Ca₂MgRhO₆ (C2/m, No. 12) by ML-DFT-r2SCAN → Debye characteristic temperature 539 K
ScAu₇Ge₂ (P3, No. 143) by ML-DFT-r2SCAN → Debye characteristic temperature 147 K